Surrogate-model predictions for possibly hypothetical materials:

At the ML-r2SCAN shifted to the HSE06 gap with spin–orbit coupling level, Ca4Tl6Si3PbO15 in C2221 shows a birefringence at long wavelengths of 0.033.
At the ML-r2SCAN level, Y$_2$Ga$_2$GeIn in No. 38 (remark: probably metallic, and in good metals electrons carry most of the heat) shows a minimum lattice thermal conductivity of 0.700 W/(m K).